Estimates for ideal, clean interfaces

With ML-r²SCAN+rVV10, we obtain for MgAg(100) [Pm-3m]/BaSiO3(001) [P212121] (remark: this method failed a lab check: work of separation) a W_sep of 0.76 J/m².
With ML-r²SCAN+rVV10, we obtain for YCu5(0001) [P6/mmm]/CaCd2P2(0001) [P-3m1] (remark: this method failed a lab check: work of separation) a W_sep of 1.62 J/m².
With ML-r²SCAN+rVV10, we obtain for GeS(100) [Pnma]/Rb2P3(001) [Fmmm] a W_sep of 0.33 J/m².
Calculations on CuMnAs(001) [P4/nmm]/LiPd(10-11) [P-6m2] with ML-r²SCAN+rVV10 yield a W_sep of 2.78 J/m².